According to ML-r²SCAN, FeAs in Pnma has a lattice vibrational free energy at 50 K of 37.5 meV/atom.

According to ML-r²SCAN, SiAsSe in P2/m has a cohesive energy of 3.63 eV per atom.

According to ML-r²SCAN, Ta2Ru5P4 in Fmmm has a ρ of 10.4 g/cm3.

According to ML-r2SCAN+U, CrP3O9 in Cmmm has a shear-wave speed cs of 4.01 km/s.